Machine-learning estimates, not calculations

* Cmcm ScGe(001) on P63/mmc YSF(0001): ML-predicted r²SCAN+rVV10 (remark: this method failed a lab check: work of separation) interfacial work of separation 1.08 J m⁻²